ML-r2SCAN+U+rVV10 predicts that AlO<sub>4</sub>W (Pbcn) has a net magnetic moment μ of 0.001 Bohr magnetons per atom.
ML-DFT (r2SCAN) gives Ca<sub>2</sub>CoN<sub>4</sub>Nb (Pmn2<sub>1</sub>) a formation energy E<sub>f</sub> calculated with spin–orbit coupling (SOC) of -0.91 eV per atom.
ML-r2SCAN+rVV10 predicts that niobium nitride (001) (rock salt type) covered by potassium(110) has an equilibrium interface separation d<sub>eq</sub> of 2.82 Å.
ML-hybrid DFT (HSE06) gives BiGa<sub>2</sub>HgNa<sub>3</sub>Se<sub>7</sub> (I-4) an electronic polarizability of 53.5 Å³ per formula unit.
ML-r2SCAN+rVV10 gives Mg–Hf–O–N glass (23.9 at.% Mg, 20.4 at.% Hf, 37.9 at.% O and 17.8 at.% N) (remark: a learned potential made the glass) an average nearest-neighbor bond length of 2.085 Å.
ML-DFT (r2SCAN) predicts that BeCsF<sub>3</sub> (P2<sub>1</sub>2<sub>1</sub>2<sub>1</sub>) has an intensity of the strongest infrared line of 407 km/mol.
ML-DFT (r2SCAN) gives Yb(SeO3)F (Pmm2) a frequency of the most intense IR-active phonon of 669 1/cm.
ML-DFT (r2SCAN) predicts that GeO<sub>15</sub>Pb<sub>2</sub>Y<sub>6</sub> (C2/m) has a net magnetic moment μ of 0.000 Bohr magnetons per atom.
ML-DFT (r2SCAN) gives Co<sub>4</sub>Mn<sub>3</sub>P<sub>3</sub>W<sub>2</sub> (P-31m) a reflectivity for light of wavelength 450 nm of 51.7 %.
ML-r2SCAN+rVV10 gives GeSiSeS glass (atomic ratio Ge:Si:Se:S = 4:11:4:81) (remark: a learned potential made the glass) an average coordination number of 2.3.
ML-r2SCAN+rVV10 gives AgI<sub>5</sub>Li<sub>4</sub> (Pna2<sub>1</sub>) a predicted minimum vertical gap between the valence and conduction bands of 3.93 eV.
ML-DFT (r2SCAN) gives ordered Hf<sub>0.2</sub>Ti<sub>0.8</sub>Ru (P4/mmm) a Young's modulus E of 293 GPa.
ML-r2SCAN+rVV10 predicts that a neutral selenium vacancy defect in Hg<sub>3</sub>Na<sub>2</sub>Se<sub>4</sub> (Ibam) has a change in net magnetic moment per vacancy of -0.001 μB.
ML-DFT (r2SCAN) predicts that CoCrTa (Imma) has a fraction of incident sunlight absorbed by an opaque specimen of 37.6 %.
ML-DFT (r2SCAN) predicts that BiGeISeTe (R3m) has an electron eff. mass (ab plane) of 0.202 m_0.
ML-DFT (r2SCAN) gives GdO<sub>6</sub>Y<sub>3</sub> (Pm) an elastic modulus c<sub>33</sub> of 248 GPa.
ML-DFT (r2SCAN) gives LiMgRhF6 (P-1) a birefringence of 0.054.
ML-r2SCAN+U predicts that V2Sn4Bi2AsO15 (P2/c) has a longitudinal sound velocity of 5.41 km/s.
ML-r2SCAN+U and HSE06 predicts that Cu3TiO4 (C2/m) has a birefringence of 0.321.
ML-DFT (r2SCAN) gives Ag3In2Sn (Cmcm) a ρ<sub>0</sub> × λ of 12.7 ×10⁻¹⁶ Ω m².
ML-DFT (r2SCAN) predicts that Ca<sub>3</sub>MnN<sub>3</sub> (R-3) has a real part of the relative permittivity at 633 nm of 6.0.
ML-DFT (r2SCAN) predicts that Ag<sub>14</sub>Al<sub>15</sub>Cu<sub>2</sub>Y<sub>3</sub> (P4/mmm) has a minimum Drude plasma frequency over polarization directions of 3.64 eV.
ML-DFT (r2SCAN) predicts that MgP<sub>2</sub>Pd<sub>5</sub> (Immm) has an ε<sub>2</sub>^inter(2 eV) of 14.0.
ML-DFT (r2SCAN) gives PdCrPbO6 (P42nm) an elastic modulus c<sub>33</sub> of 401 GPa.